Estimates, from a fitted model

For each compound: ML-estimated enthalpy of formation ΔH_f [eV/atom]; ML-estimated volume modulus [GPa]; ML-estimated volume per atom [Å³]; ML-estimated H_V [gigapascals]; ML-estimated Debye temperature [K]
Rb2NaLaF6 -3.57 35 18.3 1.44 270
Ba3Hf3IF23 -3.66 39 14.9 2.20 250
FeNi2SbO6 -1.53 200 10.3 9.4 550
Gd5Sn3 -0.81 57 29 2.88 220
HoBrO -3.29 47 19.9 2.77 230
Cs6Ho21Se34I -2.04 39 30 2.21 190
Ce2ZrSiO7 -3.71 140 13.6 9.4 450
BrN3 0.68 8 21 0.91 160
K6MgSO7 -2.07 41 17.2 1.88 340
MoS2O5 (space group Pbcn, #60) -1.40 23 15.5 3.04 270
HoBiAuBr6Cl3 -1.13 15 32 0.85 110
AgCrO3F (space group P21/m) -1.41 37 13.6 2.12 220
AgHg3I7 -0.34 14 38 0.478 89
SmTeBiBr4 -1.33 21 35 0.94 140
KSc(SO4)2 -2.29 30 14.1 3.54 380
H3NiO19P5W2 -2.09 48 12.3 6.9 400
Na3Te2 -0.95 23 30 0.72 190
CuSb6S9 -0.29 33 24 1.41 220
Ni3O6W -1.65 180 10.3 8.4 480
Ir2Pd 0.04 290 14.2 1.56 380
BiSF -1.30 47 20 1.45 200
YbSi2 -0.55 80 18.3 4.46 360
Gd6TeMo4CO18 -2.83 130 13.6 7.4 370
Tl3Na(WO4)2 (space group P-3m1, #164) -1.80 33 17.8 2.19 180